Values estimated by a neural network for materials that may not exist

Formula & Space group & Functional & Predicted bandgap [eV] \\
\hline
RhIn$_{2}$Ga & P4$_{2}$/mnm & ML-r2SCAN+rVV10 & 0.00 \\
ScZrSi$_{2}$ & P6$_{3}$/mmc & ML-DFT (r2SCAN) & 0.00 \\
Rb$_{5}$AuO$_{2}$Se & P4/mmm & ML-r2SCAN+rVV10 & 1.28 \\
B$_{16}$H$_{14}$O$_{6}$ & Pba2 & ML-r2SCAN+rVV10 & 4.32 \\
Ca$_{20}$Sc$_{2}$Zn$_{7}$In$_{3}$ & I4/mmm & ML-DFT (r2SCAN) & 0.00 \\
Ta$_{4}$Nb$_{4}$Ge$_{3}$Ga$_{6}$ & P$\bar{6}$m2 & ML-DFT (r2SCAN) & 0.00 \\
Lu$_{7}$HfZr$_{3}$Fe$_{14}$ & P6$_{3}$/mmc & ML-DFT (r2SCAN) & 0.00 \\
Sr2VO4F & Pbcm & ML-DFT (r2SCAN) & 4.31 \\